* CaI2 (Pnma, no. 62): ML-r2SCAN+rVV10 predicted derivative of the band gap with respect to ln V 2.58 eV
* NaMg3S3 (Pnnm, no. 58): ML-r2SCAN+rVV10 mass density 2.08 g/cm^3